{"compound": "Zn(0001)/fluorite-structured CdF₂(111) interface", "method": "ML-r²SCAN+rVV10", "remark": "this method failed a lab check", "separation work [J/m^2]": 0.52}
{"compound": "monoclinic Br₆Li₂MgSr", "space_group": "P2₁/c", "method": "ML-r²SCAN+rVV10", "ΔEf [eV atom⁻¹]": -1.91}
{"compound": "Ba3V2S8", "space_group": "C2/c", "method": "ML-r2SCAN", "mean κ_lat at 300 K with no phonon–isotope scattering (r2SCAN phonon BTE) [W/m·K]": 0.67}
{"compound": "melt-quenched amorphous Ge-Al-O (cation ratio Ge:Al = 57:43)", "method": "ML-r2SCAN", "remark": "a learned potential made the glass", "static dielectric constant": 7.7}
{"compound": "ZnIn₂Se₄(100) grown on MgPd(110)", "method": "ML-r²SCAN+rVV10", "remark": "this method failed a lab check", "ideal work of separation (W_sep) [J/m^2]": 1.30}
{"compound": "tetragonal copper aluminum sulfide (CuAlS₂)", "space_group": "I4̄2d", "system": "Cu diffusion via vacancies, ion charge: 1, path: the easiest", "method": "ML-HSE06 on a learned potential's paths", "barrier height for migration [eV]": 0.86}
{"compound": "cubic H₆Na₂Pt", "space_group": "Fm3̄m", "system": "Sr-for-Na substitution (Sr_Na)", "method": "ML-r²SCAN with HSE06 band edges", "remark": "further charges may be stable", "(+/0) thermodynamic transition level above the valence band edge [eV]": 4.52}
{"compound": "YGa₆ contact on In₂AsP(110)", "method": "ML-r2SCAN", "interfacial energy σ [J/m^2]": 0.06}
{"compound": "orthorhombic BCoFe₃Ge₈La₄", "space_group": "Pnma", "system": "(101) facet", "method": "ML-r2SCAN", "work function [eV]": 3.57}
{"compound": "HfGeO₄(103) covered by Ti₃Al(101̄0)", "method": "ML-r²SCAN+rVV10 with HSE06 band edges", "remark": "this method failed a lab check", "n-type Schottky barrier [eV]": 1.75}
{"compound": "monoclinic BiPSr₂Zn", "space_group": "P2₁/m", "method": "ML-r²SCAN+rVV10", "K0 [GPa]": 36.3}
{"compound": "rhombohedral Ce₃Hf₄N", "space_group": "R3̄m", "system": "(011̄8) facet", "method": "an ML model of the study of adsorption in HSE06 (starting from r²SCAN's structures)", "E_ads of CO (HSE06) [eV]": -3.38}
{"compound": "a-HfO₂ with a largely disordered PtMg metal gate", "method": "ML-r2SCAN", "remark": "a learned potential made the glass", "work of separation with slabs frozen at the interface geometry [J/m^2]": 3.20}
{"compound": "In0.5Ga0.5As0.5Sb0.5/InP on InAs(001)", "method": "ML-HSE06 with spin–orbit coupling", "remark": "this method failed a lab check", "conduction band offset Ec(InP) − Ec(In₀.₅Ga₀.₅As₀.₅Sb₀.₅) [eV]": 0.08}
{"compound": "orthorhombic BiInS₅Sr₂", "space_group": "Cmc2₁", "system": "at a temperature of 300 K", "method": "ML-r²SCAN+rVV10", "κ_lat without phonon-isotope scattering [W/m·K]": 1.49}
{"compound": "cubic ordered Mg₀.₂₅Hg₀.₇₅Te", "space_group": "P4̄3m", "method": "ML-r²SCAN+rVV10", "remark": "without LO-TO splitting", "top zone-centre optical mode [cm-1]": 249}
{"compound": "InTiWN2", "space_group": "C2/m", "system": "neutral In vacancy, In-rich", "method": "ML-PBEsol", "formation energy E_f [eV]": 0.74}
{"compound": "β-AlₓIn₁₋ₓGaO₃ (x = 0.75)/β-(AlₓGa₁₋ₓ)₂O₃ (x = 0.75) on β-Al₁.₅In₀.₂₅Ga₀.₂₅O₃(001)", "method": "an ML model of a dielectric-dependent hybrid with spin–orbit coupling", "remark": "this method failed a lab check", "conduction band offset Ec(β-Al₁.₅Ga₀.₅O₃) − Ec(β-Al₀.₇₅In₀.₂₅GaO₃) [eV]": 0.92}
{"compound": "monoclinic Br₃H₃PbS", "space_group": "Cm", "method": "ML-r²SCAN+rVV10", "effective mass of a hole (m*h) [m₀]": 0.72}
{"compound": "orthorhombic Ag₂Al₃Zn₄", "space_group": "Pmmm", "method": "ML-r2SCAN", "elastic shear modulus [GPa]": 29.6}
{"compound": "tetragonal AsCeN₂Pa", "space_group": "I4mm", "system": "(100) facet", "method": "ML-r2SCAN", "surface energy γ [J/m^2]": 1.16}
{"compound": "K₀.₅Na₀.₅Ta₀.₅Nb₀.₅O₃/PbZrₓGe₁₋ₓO₃ (x = 0.25) on SrTiO₃(001)", "method": "an ML model of a dielectric-dependent hybrid with spin–orbit coupling", "remark": "this method failed a lab check", "valence band offset Ev(K₀.₅Na₀.₅Ta₀.₅Nb₀.₅O₃) − Ev(PbZr₀.₂₅Ge₀.₇₅O₃) [eV]": -0.92}
{"compound": "MgAlS2", "space_group": "I-42d", "system": "interstitial Al, in the growth that favours it most", "method": "ML-r²SCAN with HSE06 band edges", "remark": "further charges may be stable", "defect formation enthalpy with the Fermi energy at midgap [eV]": 2.16}
{"compound": "amorphous Si61Ge32La7 oxide", "method": "ML-r²SCAN+rVV10", "remark": "a learned potential made the glass", "material density [g/cm³]": 3.01}